{"formula": "a-Sn0.6Al0.4O1.5/GaN", "xc": "ML-r²SCAN with hybrid band edges", "remark": "a learned potential made the glass; this method failed a lab check", "electron barrier [eV]": -0.44}
{"formula": "a-SiTiO4/InGaP2", "xc": "ML-r²SCAN with hybrid band edges", "remark": "a learned potential made the glass; this method failed a lab check", "electron barrier [eV]": 1.49}
{"formula": "amorphous Al2Mg2O5 on monolayer WS2", "xc": "ML-r²SCAN with hybrid band edges", "remark": "a learned potential made the glass; this method failed a lab check", "electron barrier [eV]": 2.49}
{"formula": "amorphous B0.9Si0.1N1.03 on 4H-SiC", "xc": "ML-r²SCAN with hybrid band edges", "remark": "a learned potential made the glass; this method failed a lab check", "electron barrier [eV]": 2.12}
{"formula": "a-Mg0.8Al0.2O1.1/1L MoS2", "xc": "ML-r²SCAN with hybrid band edges", "remark": "a learned potential made the glass; this method failed a lab check", "electron barrier [eV]": 3.00}
{"formula": "a-Zn0.8Si0.2O1.2/1L WS2", "xc": "ML-r²SCAN with hybrid band edges", "remark": "a learned potential made the glass; this method failed a lab check", "electron barrier [eV]": 0.66}
{"formula": "a-Al0.6Si0.4N1.13/GaSb", "xc": "ML-r²SCAN with hybrid band edges", "remark": "a learned potential made the glass; this method failed a lab check", "electron barrier [eV]": 1.80}
{"formula": "a-Hf0.8Al0.2O1.9/InGaAs2", "xc": "ML-r²SCAN with hybrid band edges", "remark": "a learned potential made the glass; this method failed a lab check", "electron barrier [eV]": 2.98}
{"formula": "a-Si0.7Ta0.3O1.31N0.56/Si", "xc": "ML-r²SCAN with hybrid band edges", "remark": "a learned potential made the glass; this method failed a lab check", "electron barrier [eV]": 1.18}
{"formula": "a-B0.6Ga0.4O1.29P0.14/4H-SiC", "xc": "ML-r²SCAN with hybrid band edges", "remark": "a learned potential made the glass; this method failed a lab check", "electron barrier [eV]": 1.50}
{"formula": "amorphous P2Si2O9 on GaN", "xc": "ML-r²SCAN with hybrid band edges", "remark": "a learned potential made the glass; this method failed a lab check", "electron barrier [eV]": 4.43}
{"formula": "a-Y0.7B0.3O1.5/4H-SiC", "xc": "ML-r²SCAN with hybrid band edges", "remark": "a learned potential made the glass; this method failed a lab check", "electron barrier [eV]": 0.75}